# Surrogate-model predictions for materials that may not exist

We ran ML-r²SCAN shifted to the HSE06 gap on NaNbO3 (space group Pnma) and found that its maximum theoretical PV efficiency for a 0.5-micrometer-thick absorber (direct absorption only) is 0.6 %.
When Ag2O6SbTa (space group Pbca) is calculated with ML-r²SCAN+rVV10 shifted to the HSE06 gap, the maximum theoretical PV efficiency for a 0.5-micrometer-thick absorber (direct absorption only) is 1.0 %.